{"formula": "NbTe₂Br₂ bilayer", "xc": "ML-r2SCAN+rVV10", "remark": "this method failed a lab check", "work of separation [J/m2]": 0.24}
{"formula": "Nb₂S bilayer", "xc": "ML-r2SCAN+rVV10", "remark": "this method failed a lab check", "work of separation [J/m2]": 0.55}
{"formula": "Ta₂AgS₄ bilayer", "xc": "ML-r2SCAN+rVV10", "remark": "this method failed a lab check", "work of separation [J/m2]": 0.40}
{"formula": "CuC₂NH₂I bilayer", "xc": "ML-r2SCAN+rVV10", "remark": "this method failed a lab check", "work of separation [J/m2]": 0.25}
{"formula": "B₃SiSe₆ bilayer", "xc": "ML-r2SCAN+rVV10", "remark": "this method failed a lab check", "work of separation [J/m2]": 0.27}
{"formula": "Pb₅Se₂I₆ bilayer", "xc": "ML-r2SCAN+rVV10", "remark": "this method failed a lab check", "work of separation [J/m2]": 0.22}
{"formula": "As₂TeO₅(OH) bilayer", "xc": "ML-r2SCAN+rVV10", "remark": "this method failed a lab check", "work of separation [J/m2]": 0.29}
{"formula": "bilayer ThLaTe6", "xc": "ML-r2SCAN+rVV10", "remark": "this method failed a lab check", "work of separation [J/m2]": 0.36}
{"formula": "WFeCl₅ bilayer", "xc": "ML-r2SCAN+rVV10", "remark": "this method failed a lab check", "work of separation [J/m2]": 0.21}
{"formula": "ThNBr bilayer", "xc": "ML-r2SCAN+rVV10", "remark": "this method failed a lab check", "work of separation [J/m2]": 0.37}
{"formula": "In₂SeS bilayer", "xc": "ML-r2SCAN+rVV10", "remark": "this method failed a lab check", "work of separation [J/m2]": 0.25}
{"formula": "bilayer TaRuS4", "xc": "ML-r2SCAN+rVV10", "remark": "this method failed a lab check", "work of separation [J/m2]": 0.36}
{"formula": "Ni(SH)₂ bilayer", "xc": "ML-r2SCAN+rVV10", "remark": "this method failed a lab check", "work of separation [J/m2]": 0.44}
{"formula": "bilayer TaIrSe4", "xc": "ML-r2SCAN+rVV10", "remark": "this method failed a lab check", "work of separation [J/m2]": 0.34}
{"formula": "bilayer CaSO3", "xc": "ML-r2SCAN+rVV10", "remark": "this method failed a lab check", "work of separation [J/m2]": 0.30}
{"formula": "InOCl bilayer", "xc": "ML-r2SCAN+rVV10", "remark": "this method failed a lab check", "work of separation [J/m2]": 0.21}
{"formula": "FeC₂N₂S₂ bilayer", "xc": "ML-r2SCAN+rVV10", "remark": "this method failed a lab check", "work of separation [J/m2]": 0.22}
{"formula": "YOCl bilayer", "xc": "ML-r2SCAN+rVV10", "remark": "this method failed a lab check", "work of separation [J/m2]": 0.27}
{"formula": "CrAsS₃ bilayer", "xc": "ML-r2SCAN+rVV10", "remark": "this method failed a lab check", "work of separation [J/m2]": 0.29}
{"formula": "TaNi₂TeSe bilayer", "xc": "ML-r2SCAN+rVV10", "remark": "this method failed a lab check", "work of separation [J/m2]": 0.37}
{"formula": "ReAg₂Br₆ bilayer", "xc": "ML-r2SCAN+rVV10", "remark": "this method failed a lab check", "work of separation [J/m2]": 0.24}
{"formula": "bilayer Hf5P2Te4", "xc": "ML-r2SCAN+rVV10", "remark": "this method failed a lab check", "work of separation [J/m2]": 0.38}
{"formula": "SnTeS bilayer", "xc": "ML-r2SCAN+rVV10", "remark": "this method failed a lab check", "work of separation [J/m2]": 0.27}
{"formula": "Bi₂SeTe₂ bilayer", "xc": "ML-r2SCAN+rVV10", "remark": "this method failed a lab check", "work of separation [J/m2]": 0.30}